Surrogate-model predictions

With ML-estimated r2SCAN+rVV10, we obtain for trigonal Li2ZrF6(20-21) with a B20 PdGa(110) overlayer (remark: this method failed a lab check: work of separation) a work per unit area to separate the interface into two free surfaces of 0.2 J m-2.